Approximate values from a learned model for real and hypothetical materials (not calculations)

We ran ML-HSE06 on a learned potential's paths on vacancy-mediated calcium self-diffusion in NiCaO2 in #123 (ion charge: 2, path: the easiest) and found that its activation energy for migration is 1.35 eV.
When O_i diffusion in YAsO3 in #14 (ion charge: -2, path: the easiest) is calculated with ML-r²SCAN+U on a learned potential's paths, the activation energy for migration is 0.64 eV.